- Ta2ZrGe2 (Cmmm), (010)-oriented surface: ML-RPBE adsorption energy of CO calculated with the RPBE functional -1.9 eV
- Ca2GaSbO6 (P2_1/c): ML-DFT (r2SCAN) isotopically pure average lattice thermal conductivity at 300 K (r2SCAN, BTE) 7 W/(m K)
- ScRhB (P-62m), (10-10)-oriented surface: ML-DFT (r2SCAN) work function Φ 3.5 eV
- RbTe8Ru2W4Au (P-1), temperature: 300: ML-r2SCAN+rVV10 isotopically pure average lattice thermal conductivity at 300 K (r2SCAN, BTE) 1.0 W/(m K)
- Ti3CSN4OF8 (P-1), (1-10)-oriented surface, from the bulk band edges: ML-DFT (r2SCAN) ionization potential 7.5 eV
- Y2MgPd (P4/mmm): ML-DFT (r2SCAN) ħω_p 4.1 eV
- Ca0.5Pb0.5HfO3/LaScO3 heterojunction, strained to Ba0.5Ca0.5ZrO3 (001): an ML model of a dielectric-dependent hybrid with spin–orbit coupling (remark: this method failed a lab check) conduction-band edge of LaScO3 above that of Ca0.5Pb0.5HfO3 0.7 eV
- Ca2N–diamond (110) interface: ML-DFT (r2SCAN) interfacial energy 3.8 J m-2
- TmZrSb (I4/mmm), (103)-oriented surface: ML-RPBE adsorption energy of OOH calculated with the RPBE functional 1.5 eV
- NaSrCdAlS4 (Pc): ML-r2SCAN+rVV10 hole mass 1.9 mₑ
- I4/m Hf5Te4(110) on Fm-3m PbS(100): ML-r2SCAN+rVV10 (remark: this method failed a lab check) work of separation W_sep 0.7 J m-2
- CaGaTeO6 (P-31c): ML-DFT (r2SCAN) ΔEf -1.8 eV/atom
- a-Se0.48Si0.35Ge0.17: an ML model of a learned potential volumetric mass density 3.6 g/cm^3
- VPd2–CdS (000-1) interface: ML-DFT (r2SCAN) interfacial energy 0.5 J m-2
- MnRuIrSi (F-43m): ML-DFT (r2SCAN) ħω_p 3.6 eV
- La (P6_3/mmc), isolated Cr solute atom: ML-DFT (r2SCAN) heat of solution ΔH_sol from the pure element 1.0 eV
- La4Ir6O19 (I23), neutral V_O center, O-rich: ML-DFT (r2SCAN) formation energy 2.6 eV
- Ag3PS4 (Pmn2_1): ML-DFT (r2SCAN) static relative permittivity 10
- In2SnTe (I-42d), (110)-oriented surface, from the bulk band edges: ML-hybrid DFT (HSE06) ionization potential 4.7 eV
- CuGaF4 (P2_1/c), neutral V_Cu center, Cu-rich: ML-DFT (r2SCAN) formation energy -0.4 eV
- HgAl2Cr3S8 (R3m), (11-20)-oriented surface: ML-RPBE energy of nitrogen adsorption with the revised Perdew–Burke–Ernzerhof (RPBE) functional 0.9 eV
- Pb5Se4Cl2 (C2/m): ML-r2SCAN+rVV10 hole mass 0.3 mₑ
- BO0.6N0.6 deposited on 4H-SiC: ML-r2SCAN with hybrid band edges (remark: a learned potential made the glass; this method failed a lab check) conduction-band edge of B1O0.6N0.6 above that of 4H-SiC 3.1 eV
- BiTa8Nb7O40 (Cm), temperature: 300: ML-DFT (r2SCAN) isotopically pure average lattice thermal conductivity at 300 K (r2SCAN, BTE) 2.9 W/(m K)
- Pa2AsCl (R-3m): ML-r2SCAN+rVV10 shear elastic modulus 36 GPa
- CdSe (F-43m), In_Cd center: ML-DD-RSH-CAM (remark: further charges may be stable) (+1/0) thermodynamic transition level above the valence band edge 2.0 eV
- SrAgSb (Pnma), La on Sr's site: ML-hybrid DFT (HSE06) (remark: further charges may be stable) (+1/0) thermodynamic transition level above the valence band edge 0.4 eV
- NbSb3S7 (P-1): ML-hybrid DFT (HSE06) estimated energy gap 1.3 eV
- Mo3Ge–AlN (000-1) interface: ML-DFT (r2SCAN) interfacial energy 2.6 J m-2
- orthorhombic DyAlO3, (100)-oriented surface: ML-BEEF-vdW, on RPBE's structures CO adsorption energy (BEEF-vdW) -0.5 eV
- LaZr2VO8 (I-42m): ML-GW (G₀W₀@r2SCAN) estimated energy gap 4.7 eV
- MgCa(SO4)2 (R-3): ML-DFT (r2SCAN) shear elastic modulus 42 GPa